However they are worded, all statements below give machine-learned estimates of the named method's results, not calculations or measurements. Some random noise has been added.

This section concerns substitutional In at the junction of Ti2AlN (MAX phase) and Si (110) (remark: an idealized interface), whose segregation energy (final minus initial energy as the dopant leaves the semiconductor interior for the best interface site) in estimated r2SCAN is -1.4 eV.
For the Pt (111)/WO3 (001) boundary decorated with 6.5 atoms of Cl per square nanometre (remark: not checked against measurements), the work of separation (relaxed separated slabs minus the joined interface, per unit area, with the impurity on its preferred side) at the estimated r2SCAN level of theory is about 0.0 J/m2.
The estimated HSE06 functional places the E_bind (neutral defects, positive means attraction) for Au on Ge's site next to interstitial Mn in diamond-cubic Ge (Fd-3m) at 1.8 eV.
Going by estimated r2SCAN, the interface segregation energy (lowest-energy interface site minus semiconductor bulk site) for an interface between Ni3Ge and Ge (111) containing the Bi_Ge substitutional defect (remark: an idealized interface) should be -1.0 eV.
The short answer is that the estimated r2SCAN minimum segregation energy (interface minus semiconductor interior, at the most favourable site) for HfN on Si (110) with a single Au interstitial at the interface (remark: an idealized interface) is about -2.1 eV.
The predicted binding energy (neutral defects, > 0 is attractive) for N on Si's site next to Zr on Si's site in zinc-blende SiGe (F-43m, an ordered alloy), using estimated HSE06, is 0.5 eV.
The short answer is that the estimated HSE06 E_bind (energy cost of separating the pair) for neutral pair from neutral constituents for Ni on Si's site next to Zr on Si's site in zinc-blende SiGe (F-43m, an ordered alloy) is about 0.8 eV.
In estimated HSE06, the binding energy (separated minus paired, all defects neutral) associated with the C_Mo substitutional defect immediately neighbouring P substituting for Te in MoTe2 monolayer is 1.1 eV.
As for a single Ta interstitial located at the SiGe (100)/Yb (fcc) boundary (remark: an idealized interface), the energy of segregation (dopant at the optimal interface site minus dopant in the semiconductor) with estimated r2SCAN comes out at -1.6 eV.
We consider a film of NiAl (110) on NiSi (111) with 3.5e14 atoms/cm² of H at the interface (remark: this method has passed no lab check, and failed one on pairs that react), for which the estimated r2SCAN+rVV10 separation energy per unit area (after relaxation, impurity kept on the side that minimizes the energy) is 2.37 J/m2.
The binding energy (positive if they attract) (between neutral defects) for the fluorine-aluminum pair (F_i–Al_i) in GaSb-I, according to estimated HSE06, is 1.8 eV.
We report the estimated HSE06 binding energy (positive if they attract) (between neutral defects) for a Cl–Fe defect pair (Cl_S–Fe_Mo) in 2H-molybdenum disulfide (#194) as 1.7 eV.
Estimated r2SCAN | an extra B atom between lattice sites located at the Si (111)/WP2 boundary (remark: an idealized interface) | bulk-to-interface segregation energy | about -4.2 eV
